{"compound": "ScAu2", "space_group": "I4/mmm, no. 139", "method": "ML-r²SCAN", "C13 [GPa]": 93}
{"compound": "In2Ta3Se6", "space_group": "R32", "method": "ML-r²SCAN", "C13 [GPa]": 7}
{"compound": "HfNb3C2S2", "space_group": "P3m1", "method": "ML-r²SCAN", "C13 [GPa]": 139}
{"compound": "Sc4AlPt3", "space_group": "P4/mmm, no. 123", "method": "ML-r²SCAN", "C13 [GPa]": 106}
{"compound": "CuAgSr2", "space_group": "Cmcm", "method": "ML-r²SCAN", "C13 [GPa]": 22}
{"compound": "NiPd8In3", "space_group": "Fmmm, no. 69", "method": "ML-r²SCAN", "C13 [GPa]": 123}
{"compound": "Cu6HfRbS8", "space_group": "P-4m2", "method": "ML-r²SCAN", "C13 [GPa]": 32}
{"compound": "Ca3Mg3Zn2Rh2Au2", "space_group": "Amm2", "method": "ML-r²SCAN", "C13 [GPa]": 48}
{"compound": "Cr2Ga", "space_group": "I4/mmm, no. 139", "method": "ML-r²SCAN", "C13 [GPa]": 56}
{"compound": "La2SnAs", "space_group": "Cmcm, no. 63", "method": "ML-r²SCAN+rVV10", "C13 [GPa]": 47}
{"compound": "Ti2NiGa", "space_group": "P4/mmm, no. 123", "method": "ML-r²SCAN", "C13 [GPa]": 121}
{"compound": "PdTa2S6", "space_group": "C2/m, no. 12", "method": "ML-r²SCAN+rVV10", "C13 [GPa]": 24}